Neural-network predictions (not first-principles results)

When Na2OGe3 (space group P-1) is calculated with ML-r2SCAN+rVV10, the universal elastic anisotropy index is 1.4.

We ran ML-r2SCAN on orthorhombic Hg3InCr24Se4 (space group #21) and found that its universal elastic anisotropy index is 0.27.

When trigonal Al2MgCaGe2 (space group #164) is calculated with ML-r2SCAN, the universal elastic anisotropy index is 2.3.

We ran ML-r2SCAN on cubic Sc3Sr8As6P2 (space group #225) and found that its universal elastic anisotropy index is 0.6.